- interface of Sr0.5Pb0.5Ti0.75Ge0.25O3 with SrHf0.5Zr0.5O3, strained to LSAT (001): an ML model of a dielectric-dependent hybrid + spin-orbit coupling (remark: this method failed a lab check) electron barrier from the first layer into the second layer 1.98 eV
- interface of Bi0.5La0.5AlO3 with CaTiO3, strained to PbTiO3 (001): an ML model of a dielectric-dependent hybrid + spin-orbit coupling (remark: this method failed a lab check) electron barrier from the first layer into the second layer -0.60 eV
- interface of β-Ga1.75Al0.25O3 with β-Ga1.5In0.5O3, strained to β-Al0.5Ga1.5O3 (−201): an ML model of a dielectric-dependent hybrid + spin-orbit coupling (remark: this method failed a lab check) electron barrier from the first layer into the second layer -0.43 eV
- Ba0.5Sr0.5HfO3/KNbO3 on LaGaO3(001): an ML model of a dielectric-dependent hybrid + spin-orbit coupling (remark: this method failed a lab check) electron barrier from the first layer into the second layer -2.76 eV
- interface of LaIn0.75Al0.25O3 with BaTi0.75Hf0.25O3, strained to SrZr0.75Sn0.25O3 (001): an ML model of a dielectric-dependent hybrid + spin-orbit coupling (remark: this method failed a lab check) electron barrier from the first layer into the second layer -1.91 eV
- interface of β-Ga0.75Al1.25O3 with β-Al0.5In0.25Ga1.25O3, strained to β-AlIn0.25Ga0.75O3 (010): an ML model of a dielectric-dependent hybrid + spin-orbit coupling (remark: this method failed a lab check) electron barrier from the first layer into the second layer -1.10 eV
- interface of β-Ga1.5Al0.5O3 with β-In0.25Al0.75GaO3, strained to β-Ga2O3 (001): an ML model of a dielectric-dependent hybrid + spin-orbit coupling (remark: this method failed a lab check) electron barrier from the first layer into the second layer 0.05 eV
- interface of β-Ga2O3 with β-In0.5Al1.5O3, strained to β-Al0.25In0.25Ga1.5O3 (010): an ML model of a dielectric-dependent hybrid + spin-orbit coupling (remark: this method failed a lab check) electron barrier from the first layer into the second layer 0.84 eV
- interface of Pb0.5Ca0.5GeO3 with YScO3, strained to BaSnO3 (001): an ML model of a dielectric-dependent hybrid + spin-orbit coupling (remark: this method failed a lab check) electron barrier from the first layer into the second layer 3.85 eV
- β-Ga2O3/β-Al0.25In0.5Ga1.25O3 on β-AlGaO3(−201): an ML model of a dielectric-dependent hybrid + spin-orbit coupling (remark: this method failed a lab check) electron barrier from the first layer into the second layer -0.14 eV
- interface of KNb0.5Ta0.5O3 with Ca0.5Ba0.5SnO3, strained to LaScO3 (001): an ML model of a dielectric-dependent hybrid + spin-orbit coupling (remark: this method failed a lab check) electron barrier from the first layer into the second layer 0.19 eV
- interface of YInO3 with Ag0.5K0.5TaO3, strained to BiLuO3 (001): an ML model of a dielectric-dependent hybrid + spin-orbit coupling (remark: this method failed a lab check) electron barrier from the first layer into the second layer -0.96 eV
- interface of β-Al0.5In0.25Ga1.25O3 with β-In0.25Al0.75GaO3, strained to β-Ga2O3 (−201): an ML model of a dielectric-dependent hybrid + spin-orbit coupling (remark: this method failed a lab check) electron barrier from the first layer into the second layer 0.25 eV
- interface of β-Ga0.75Al1.25O3 with β-Al1.25In0.25Ga0.5O3, strained to β-Ga2O3 (001): an ML model of a dielectric-dependent hybrid + spin-orbit coupling (remark: this method failed a lab check) electron barrier from the first layer into the second layer -0.43 eV
- interface of KSb0.25Ta0.75O3 with Sr0.5Ca0.5Sn0.25Ti0.75O3, strained to BaTiO3 (001): an ML model of a dielectric-dependent hybrid + spin-orbit coupling (remark: this method failed a lab check) electron barrier from the first layer into the second layer 0.12 eV
- interface of KTaO3 with AgTaO3, strained to SrHfO3 (001): an ML model of a dielectric-dependent hybrid + spin-orbit coupling (remark: this method failed a lab check) electron barrier from the first layer into the second layer 0.13 eV
- interface of LaSc0.25Ga0.75O3 with PbTiO3, strained to SrHf0.5Ge0.5O3 (001): an ML model of a dielectric-dependent hybrid + spin-orbit coupling (remark: this method failed a lab check) electron barrier from the first layer into the second layer -2.91 eV
- interface of AgNb0.75Ta0.25O3 with Ba0.5Ca0.5Zr0.25Hf0.75O3, strained to Ba0.5Pb0.5Zr0.5Sn0.5O3 (001): an ML model of a dielectric-dependent hybrid + spin-orbit coupling (remark: this method failed a lab check) electron barrier from the first layer into the second layer 2.39 eV
- Ca0.5Pb0.5HfO3/AgSbO3 on SrSnO3(001): an ML model of a dielectric-dependent hybrid + spin-orbit coupling (remark: this method failed a lab check) electron barrier from the first layer into the second layer -3.63 eV
- interface of Y0.5La0.5ScO3 with Pb0.5Ca0.5SnO3, strained to NdScO3 (001): an ML model of a dielectric-dependent hybrid + spin-orbit coupling (remark: this method failed a lab check) electron barrier from the first layer into the second layer -2.28 eV
- interface of Na0.5K0.5NbO3 with SrSnO3, strained to Ba0.5Pb0.5TiO3 (001): an ML model of a dielectric-dependent hybrid + spin-orbit coupling (remark: this method failed a lab check) electron barrier from the first layer into the second layer 0.82 eV
- interface of SrSn0.5Hf0.5O3 with PbHfO3, strained to Sr0.5Pb0.5HfO3 (001): an ML model of a dielectric-dependent hybrid + spin-orbit coupling (remark: this method failed a lab check) electron barrier from the first layer into the second layer -1.76 eV
- interface of PbGeO3 with Ca0.5Pb0.5Hf0.25Ge0.75O3, strained to LaGaO3 (001): an ML model of a dielectric-dependent hybrid + spin-orbit coupling (remark: this method failed a lab check) electron barrier from the first layer into the second layer 2.80 eV
- β-Al1.5In0.5O3/β-Al0.5In0.5GaO3 on β-Al0.75In0.5Ga0.75O3(−201): an ML model of a dielectric-dependent hybrid + spin-orbit coupling (remark: this method failed a lab check) electron barrier from the first layer into the second layer -0.82 eV